ML-HSE06 hybrid DFT gives the (011) surface plane of orthorhombic ordered Ba₁.₅Sr₀.₅Si (#72) (from the bulk band edges) an ionization potential of 2.54 eV.
ML-HSE06 hybrid DFT predicts that the (010) surface plane of orthorhombic BaCaZnAs₂ (#36) (from the bulk band edges) has an ionization potential of 2.59 eV.
ML-GW (G0W0@r2SCAN) predicts that Cs2PdS (P63mc) has a predicted band gap of 1.51 eV.
ML-r2SCAN with hybrid band edges gives amorphous Ho0.8Ti0.2O1.6 on Si (remark: a learned potential made the glass; this method failed a lab check; 4f levels left out) an electron barrier of 1.44 eV.